A neutral O vacancy in CoB2O4 [P1] (O-rich) was studied in ML-r2SCAN+U, where its defect formation energy equals 6.10 eV.

C on P's site in Ag3PSeO3 [R3c] was studied in ML-HSE06 (remark: further charges may be stable), where its transition level above valence band (0/-1) equals 0.56 eV.